compound, symmetry, theory, E_form [eV/atom]
Zr3Pd4In2, P-3m1, ML-r2SCAN meta-GGA, -0.6